Values estimated by a neural network (not first-principles results):

Calculations on α-Ga2O3 (0001) contacted by YZn3 with ML-r2SCAN with HSE06 band edges (remark: this method failed a lab check) yield an electron barrier height of 0.09 eV. With ML-r2SCAN with HSE06 band edges, we obtain for BAs (110) contacted by Nb2AlC (remark: this method failed a lab check) an electron barrier height of 1.35 eV. Calculations on ZnO (10-10) contacted by Cr with ML-r2SCAN with HSE06 band edges (remark: this method failed a lab check) yield an electron barrier height of -0.08 eV. Calculations on ZnO (0001) contacted by ScPd with ML-r2SCAN with HSE06 band edges (remark: this method failed a lab check) yield an electron barrier height of -0.59 eV. Calculations on SiGe (110) contacted by CoGa3 with ML-r2SCAN with HSE06 band edges (remark: this method failed a lab check) yield an electron barrier height of 0.72 eV. Calculations on 4H-SiC (000-1) contacted by Pt7Cu with ML-r2SCAN with HSE06 band edges (remark: this method failed a lab check) yield an electron barrier height of 1.04 eV. Calculations on CdS (10-10) contacted by WIr3 with ML-r2SCAN with HSE06 band edges (remark: this method failed a lab check) yield an electron barrier height of 0.17 eV. Calculations on c-BN (110) contacted by PdGe with ML-r2SCAN with HSE06 band edges (remark: this method failed a lab check) yield an electron barrier height of 2.52 eV.